Estimated by a model fitted to DFT

ML-predicted HSE predicts that substitutional sulfur on the oxygen site adjacent to substitutional rhenium on the hafnium site in monoclinic hafnium oxide (space group P2<sub>1</sub>/c) (remark: shallow levels aren't counted) has a transition level below conduction band (+7/+5) of 4.77 eV.

estimated HSE predicts that Au on Si's site next to a vacancy of Si in 4H-SiC (space group P63mc) has a binding energy (positive if they attract) (Au_Si(-1) + v_Si(0) → Au_Si–v_Si(-1)) of 1.07 eV.